Learned estimates of DFT results for possibly hypothetical materials

With ML-r²SCAN, we obtain for orthorhombic Ag₃NbSe₄ in Pmn2₁ a mean electron mass of 1.67 m_e. With ML-r²SCAN, we obtain for LaPt3Ga4 in P4/mmm a plasma frequency of 5.66 eV. Calculations on non-crystalline 44CaO-34SiO₂-22ZrO₂ (mol%) with ML-r²SCAN+rVV10 (remark: a learned potential made the glass) yield a density of 3.40 g/cm³. With ML-r²SCAN with HSE06 band edges, we obtain for the TaS₂–SiGe(100) interface (remark: this method failed a lab check) an electron barrier of 0.50 eV.